# Output of a DFT surrogate for possibly hypothetical materials (not first-principles results)

According to ML-r2SCAN, a V₃Sc/HfO₂ gate stack (remark: a learned potential made the glass) has an unrelaxed Wad of 3.93 J/m². According to an ML model of a dielectric-dependent hybrid + SOC, the β-Al₀.₇₅In₀.₂₅GaO₃/β-Al₀.₅In₀.₅GaO₃ heterojunction grown on β-In₀.₂₅Ga₁.₇₅O₃(010) (remark: this method failed a lab check) has an Ev(β-Al₀.₇₅In₀.₂₅GaO₃) - Ev(β-Al₀.₅In₀.₅GaO₃) of -0.16 eV. At the ML-r2SCAN+rVV10 level, Zn2Sn2HgSb3P3 (C2) shows a Tr(κL)/3 of the isotopically pure material at 300 K (BTE, r2SCAN functional) of 2.45 W/(m K). At the ML-HSE06 + SOC level, the SiGe (Ge content 90.625%)/ZnSTe (Te content 56.25%) heterojunction grown on InP(110) (remark: this method failed a lab check) shows an Ev(Si₀.₀₉₃₇₅Ge₀.₉₀₆₂₅) - Ev(ZnS₀.₄₃₇₅Te₀.₅₆₂₅) of 1.06 eV. According to ML-DD-RSH-CAM with spin-orbit coupling, Cs2K3Sr2Nb2O8F3 (C2) has a predicted E_gap of 7.74 eV. At the ML-HSE06 level, Eu₂(C₂O₄)(HPO₃)₂·4H₂O (P-1, triclinic) shows an ion-clamped dielectric constant of 2.63. At the ML-HSE06 + SOC level, the In₀.₅₆₂₅Al₀.₄₃₇₅As₀.₇₅Sb₀.₂₅/GaAsP (P content 56.25%) heterojunction grown on GaP(001) (remark: this method failed a lab check) shows an Ec(GaAs₀.₄₃₇₅P₀.₅₆₂₅) - Ec(In₀.₅₆₂₅Al₀.₄₃₇₅As₀.₇₅Sb₀.₂₅) of 0.60 eV. At the ML-HSE06 level, Sr₂MnOS₃ (P1, triclinic) shows an ion-clamped dielectric constant of 5.65. According to ML-r2SCAN+rVV10 with HSE06 band edges, a missing Ag atom in Ag₂In₂Te₃S (C2, monoclinic) (in the growth regime where the defect forms most readily) (remark: further charges may be stable) has a defect formation energy with EF halfway between the VBM and CBM of 0.28 eV. According to ML-r2SCAN+rVV10, BL GeTe (remark: this method failed a lab check) has a work of separation of 0.343 J/m². At the ML-r2SCAN level, the (10-11) facet of Ta₃CoB₅ (R32, rhombohedral) shows a work function φ of 4.36 eV. According to ML-PBEsol, Ba₆Au₃N₂ (I4/mmm, tetragonal) has a predicted E_gap of 0.00 eV.